Compound  Symmetry  System  Functional  E_vac − E_VBM [eV]
triclinic Na6Y6Sc2CdS16(1-10)  P1, no. 1  from the bulk band edges  ML-HSE06  5.82
K3EuV2O8  P21/m  (001) surface, from the bulk band edges  ML-r2SCAN  5.31
tetragonal Y5Sb2RhO13(103)  P4/nnc, no. 126  from the bulk band edges  ML-HSE06  5.24
orthorhombic Nb2Pt3S8(100)  Pbam, no. 55  from the bulk band edges  ML-r2SCAN  5.62
tetragonal Gd2HfO5(100)  I41, no. 80  from the bulk band edges  ML-HSE06  6.15
monoclinic UO2(IO3)2(10-1)  P21/c, no. 14  from the bulk band edges  ML-r2SCAN  7.72
tetragonal Mg3SeS2(101)  I41/amd, no. 141  from the bulk band edges  ML-HSE06  5.98
tetragonal SrHfO3(101)  I4/mcm, no. 140  from the bulk band edges  ML-HSE06  7.09
monoclinic SrNbF7(001)  P21/m, no. 11  from the bulk band edges  ML-r2SCAN  10.17
tetragonal Na2ZnAlF7(116)  I-4m2, no. 119  from the bulk band edges  ML-HSE06  9.85
monoclinic CuC4OYH7At(101)  C2/m, no. 12  from the bulk band edges  ML-HSE06  5.73
monoclinic BaTa2O6(10-1)  C2/m, no. 12  from the bulk band edges  ML-HSE06  7.84
RbSr2AsI2  C2/m  (10-1) surface, from the bulk band edges  ML-HSE06  3.96
spiroffite-type Co2Te3O8(110)  -  from the bulk band edges  ML-r2SCAN+U  5.98
RbIn5O8  P21/c  (011) surface, from the bulk band edges  ML-r2SCAN  5.70
tetragonal SnNbF6(100)  P42/mnm, no. 136  from the bulk band edges  ML-r2SCAN  5.20